Properties predicted by machine learning for known or invented materials.

Crystal & Symmetry & Case & Method & Remark & Result \\
\hline
H39C24N7O7 & P212121 & - & ML-r2SCAN+rVV10 & - & formation energy from the elements -0.26 eV/atom \\
Na$_{0.5}$K$_{0.5}$NbO$_3$/LaSc$_{0.75}$Al$_{0.25}$O$_3$, pseudomorphic on GdScO$_3$(001) & - & - & an ML model of a dielectric-dependent hybrid+SOC & this method failed a lab check & conduction band offset ΔE$_c$ (positive if lower in K$_{0.5}$Na$_{0.5}$NbO$_3$) 3.27 eV \\
Ga$_7$BO$_{12}$ & P$\bar{1}$ & substitutional Ge on the B site & ML-HSE06 & further charges may be stable & (+/0) level relative to the valence band maximum 4.13 eV \\
gold in tantalum at 500 K & - & - & ML-r²SCAN & - & intergranular segregation free energy -0.56 eV \\
NdOBr & P4/nmm & antisite O on the Br sublattice & ML-r2SCAN with HSE06 band edges & further charges may be stable; 4f levels left out & (+/0) level relative to the valence band maximum 1.55 eV \\
SrRuSi & C2/m & - & ML-r2SCAN+rVV10 & - & predicted bandgap 0.00 eV \\
ScCu$_4$In & F$\bar{4}$3m & - & ML-r²SCAN & - & bulk modulus 128 GPa \\
ZrGa$_3$ & I4/mmm & one gallium and one zirconium atom with their lattice sites swapped, charge: 0 & ML-r²SCAN & - & antisite pair formation energy (nearby sites) 2.64 eV \\
melt-quenched amorphous iron-zirconium-nickel-aluminum (80 at.% Fe, 11 at.% Zr, 7 at.% Ni and 2 at.% Al) & - & - & ML-r²SCAN & a learned potential made the glass & energy of formation 0.06 eV/atom \\
Sr$_2$Ga$_3$Si & Fmmm & Ga$_\text{i}$ migration, path: the easiest & ML-r2SCAN on a learned potential's paths & - & E$_{mig}$ 0.58 eV \\
cadmium in titanium at 700 K & - & - & ML-r²SCAN & - & intergranular segregation free energy -0.26 eV \\
single-layer GeS supported on Mo(111) & - & - & ML-r2SCAN+rVV10 & - & ideal work of separation (unrelaxed) 4.55 J m-2 \\